Estimates, from a fitted model

# ML-estimated thermal conductivity k [W/(m K)]; ML-estimated melting point T_m [kelvins]; ML-estimated formation enthalpy [eV/atom]; ML-estimated highest phonon frequency [meV]
Ni$_{0.73}$Lu$_{0.001}$Mo$_{1.269}$O$_{4}$, 4.32 1500 -1.8 113
manganese diphosphide (space group P2$_{1}$/c, No. 14), 15.0 1400 -0.46 61.6
ScCr(BO3)2, 13.0 1900 -2.9 158
K$_{2}$Tl$_{2}$GeSe$_{4}$, 0.448 890 -0.77 34.1
HgSeICl$_{6}$, 0.53 430 -0.45 45.8
Rb4PbI6, 0.377 780 -1.4 13.6
NiCe3, 1.81 770 -0.23 23.1
ScPt$_{6}$Ge$_{4}$, 5.4 1500 -0.64 34.6